BeCd2S3 [P321] by ML-r2SCAN+rVV10 → mean lattice thermal conductivity with one isotope of each element at 300 K by the Boltzmann equation in r2SCAN 4 W/(m K)